Machine-learning estimates, not calculations

bcc Cr (100) grown on cubic CuBr (100) | ML-predicted r2SCAN+rVV10 (remark: this method failed a lab check: work of separation) | work per unit area to separate the interface into two free surfaces 1.53 J/m²